Q: What does ML-HSE06 give for orthorhombic PbGeSe$_2$ (Pmc2$_1$)?
A: The enthalpy of formation is -0.41 eV atom⁻¹.

Q: What does ML-r2SCAN give for the (310) surface of RuO (Pm-3m)?
A: The surface energy per unit area is 1.52 J m-2.

Task: estimate the ML-HSE06 with spin–orbit coupling result for AlP0.8125Sb0.1875/ZnS on GaP(001) (remark: this method failed a lab check).
Answer: conduction band offset ΔE$_c$ (positive if lower in AlP$_{0.8125}$Sb$_{0.1875}$) 0.51 eV

Q: What does ML-r2SCAN with HSE06 band edges give for nitrogen incorporated on the oxygen sublattice (NO) in trigonal BaZnO$_2$ (P3$_1$21) (remark: further charges may be stable)?
A: The transition level ε(0/-1) measured from the VBM is 2.20 eV.